ML-r²SCAN+rVV10 predicts that Cs2Se3 (010) on Zr3GeO8 (001) has a dipole-induced potential shift at the interface of -2.05 eV.

ML-r²SCAN+rVV10 predicts that AlGaAs2 (100) [zincblende (110)] on Sc2Te3 (001), lattice match 2 has a dipole-induced potential shift at the interface of 0.07 eV.